Estimates from a network trained on simulations

Calculations on Ba4La2Fe4MoO16 in Pm with ML-HSE06 yield a predicted energy band gap of 2.7 eV.
Calculations on HfMg$_4$O$_7$SZr in I4$_1$/amd, No. 141 with ML-DD-r2SCANH with spin-orbit coupling yield a predicted energy band gap of 5.3 eV.